Estimates, from a fitted model

compound | ML-estimated band gap [eV]
Na2Mg2InOF7 = 6.64
Mo3Cl8 = 2.72
Si0.2Ge0.8C = 2.70
Ba3La2(PO4)4 = 7.30
Rb8Li2Te9S14 = 1.81
Y3SbO7 = 4.85
As0.08Bi0.92NaSe2 = 0.65
Lu(InSe2)3 = 1.35